| compound | space group | system | method | remark | result |
|---|---|---|---|---|---|
| MnSi–ZnO(10-10) interface | - | - | ML-DFT-r2SCAN | - | areal energy density of the interface 2.05 J m-2 |
| Pb2RuO4 | P42/mbc | - | ML-r²SCAN+U and HSE06 | - | static εr 16.6 |
| triclinic K4In4Sn2Hg5Se15 | P-1, #2 | - | ML-r²SCAN+rVV10 | - | G-modulus 11.2 GPa |
| tetragonal MgP2 | P4_32_12, #96 | substitutional Se on the P site | ML-r²SCAN with HSE06 band edges | further charges may be stable | (−/0) thermodynamic transition level above the valence band edge 1.65 eV |
| amorphous As23Sb6S58Se13 | - | - | ML-r²SCAN+D3 | a learned potential made the glass | predicted energy gap excluding band tails 1.83 eV |
| orthorhombic Rb4La3CeS8 | Fdd2, #43 | - | ML-r²SCAN+rVV10 | without LO-TO splitting | top zone-centre optical mode 259 cm^-1 |
| CoFeAlS4 | P4122 | (210) surface, from the bulk band edges | ML-r²SCAN+rVV10 | - | ionization potential (IP) 5.84 eV |
| Sn(100) contact to 1L PdSe2 | - | - | ML-r²SCAN+rVV10 | - | unrelaxed work of separation W_sep 0.55 J m-2 |